| compound | theory | remark | formation energy [eV/atom] |
|---|---|---|---|
| amorphous Se-Sb-Ge (36 at.% Sb and 14 at.% Ge, balance Se) | ML-r2SCAN+rVV10 | a learned potential made the glass | -0.12 |